Estimates from a network trained on simulations for known or invented materials (not first-principles results)

melt-quenched amorphous Al<sub>0.73</sub>Si<sub>0.27</sub>O<sub>0.98</sub>N<sub>0.44</sub>; ML-r2SCAN+rVV10 (remark: a learned potential made the glass); formation energy: -2.51 eV/atom
tetragonal HgBe<sub>4</sub>Te<sub>5</sub>(112) surface (I-4m2), from the bulk band edges; ML-r2SCAN+rVV10; ionization potential: 5.12 eV
amorphous Ge89Ti11 oxynitride with 26% N; ML-r2SCAN (remark: a learned potential made the glass); formation energy: -1.74 eV/atom
monoclinic C<sub>5</sub>H<sub>5</sub>FeN<sub>3</sub>O<sub>6</sub> (C2/c); ML-HSE06; predicted band gap: 1.83 eV
monoclinic K<sub>6</sub>TiGeO<sub>7</sub> (C2); ML-GW (G0W0@r2SCAN); predicted band gap: 5.79 eV
triclinic S<sub>2</sub>Ru<sub>2</sub>Ga<sub>3</sub>(011) surface (P-1); ML-r2SCAN; surface energy: 0.87 J/m²
NaHoSe2 (Fd-3m); ML-r2SCAN+rVV10; static dielectric constant: 13.3
hexagonal ZrO<sub>2</sub> (P-62m), interstitial Zr (Zr<sub>i</sub>); ML-HSE06 (remark: further charges may be stable); transition level above valence band (+1/0): 4.09 eV